Estimated by a model fitted to DFT

orthorhombic Sb₂S₃(100) covered by cubic SrHg(110) was studied in ML-estimated r²SCAN+rVV10 (remark: this method failed a lab check: work of separation), where its work of interfacial separation equals 1.22 J/m^2.

Within ML-estimated r²SCAN+rVV10, Fd-3m YIr2(110) on R-3m Ca2PI(0001) (remark: this method failed a lab check: work of separation) is found to have a work of interfacial separation of 0.7 J/m^2.

Within ML-estimated r²SCAN+rVV10, hexagonal Mg(101̄1) covered by rhombohedral Ni₃C(112̄3) is found to have a work of interfacial separation of 3.03 J/m^2.

Within ML-estimated r²SCAN+rVV10, hexagonal CaAgAs(101̄0) covered by monoclinic AlNbO₄(001) is found to have a work of interfacial separation of 0.97 J/m^2.

Within ML-estimated r²SCAN+rVV10, rhombohedral RbErS₂(0001) covered by hexagonal WN(101̄0) (remark: this method failed a lab check: work of separation) is found to have a work of interfacial separation of 0.36 J/m^2.

Within ML-estimated r²SCAN+rVV10, cubic Cu₃VS₄(110) covered by perovskite YCrO₃(100) is found to have a work of interfacial separation of 1.16 J/m^2.

Within ML-estimated r²SCAN+rVV10, hexagonal ZnS(0001)A [4H polytype] covered by trigonal CaCd₂As₂(0001) is found to have a work of interfacial separation of 0.35 J/m^2.

Within ML-estimated r²SCAN+rVV10, face-centered cubic Ag(110) covered by tetragonal CuAl₂(211) is found to have a work of interfacial separation of 2.16 J/m^2.

emplectite BiCuS₂(001) covered by orthorhombic RuB₂(100) was studied in ML-estimated r²SCAN+rVV10 (remark: this method failed a lab check: work of separation), where its work of interfacial separation equals 1.63 J/m^2.

cubic NiAl(110) covered by cubic ScSe(100) was studied in ML-estimated r²SCAN+rVV10, where its work of interfacial separation equals 1.53 J/m^2.

Pa-3 PdAs2(100) on I-42d AgAlSe2(101) was studied in ML-estimated r²SCAN+rVV10 (remark: this method failed a lab check: work of separation), where its work of interfacial separation equals 0.8 J/m^2.

hexagonal Ho(101̄0) covered by orthorhombic Pt₂Ge₃(201) was studied in ML-estimated r²SCAN+rVV10, where its work of interfacial separation equals 3.38 J/m^2.

Within ML-estimated r²SCAN+rVV10, hexagonal MnAs(101̄0) covered by cubic BaNbO₃(100) is found to have a work of interfacial separation of 1 J/m^2.

Within ML-estimated r²SCAN+rVV10, P-3m1 ZrTe2(0001) on Pm-3m LaSn3(111) is found to have a work of interfacial separation of 0.64 J/m^2.

Within ML-estimated r²SCAN+rVV10, A15 Cr₃Si(100) covered by CaCu5-type YCo₅(112̄1) is found to have a work of interfacial separation of 4.45 J/m^2.

Within ML-estimated r²SCAN+rVV10, cubic AlAs(111)B covered by hexagonal Sc₅Si₃(0001) (remark: this method failed a lab check: work of separation) is found to have a work of interfacial separation of 2.36 J/m^2.

hexagonal Ta₄AlC₃(0001) covered by AlB2-type YSi₂(112̄0) was studied in ML-estimated r²SCAN+rVV10, where its work of interfacial separation equals 3.24 J/m^2.

orthorhombic InBr(010) covered by hexagonal Tc(101̄0) was studied in ML-estimated r²SCAN+rVV10 (remark: this method failed a lab check: work of separation), where its work of interfacial separation equals 1.5 J/m^2.

Within ML-estimated r²SCAN+rVV10, Ru(0001) on B-ended TaB2(0001) (aluminium diboride structure) (remark: this method has passed no lab check, and failed one on pairs that react) is found to have a work of separation (WoS) of 4.64 J/m^2.

orthorhombic MoP₂(010) covered by cubic ErSb(100) was studied in ML-estimated r²SCAN+rVV10, where its work of interfacial separation equals 1.07 J/m^2.

P-43m Cu3TaTe4(110) on F-43m GaSb(110) was studied in ML-estimated r²SCAN+rVV10, where its work of interfacial separation equals 0.61 J/m^2.

Fd-3m LaMg2(111) on Fm-3m ZrN(100) was studied in ML-estimated r²SCAN+rVV10, where its work of interfacial separation equals 1.7 J/m^2.

Within ML-estimated r²SCAN+rVV10, cubic CdSe(110) covered by B2 TiRe(110) (remark: this method failed a lab check: work of separation) is found to have a work of interfacial separation of 2.34 J/m^2.

Within ML-estimated r²SCAN+rVV10, the zircon-structured YVO₄(100)/CuAu(101) interface (remark: this method failed a lab check: a work of adhesion's change between two substrates) is found to have a work of separation (WoS) of 0.68 J/m^2.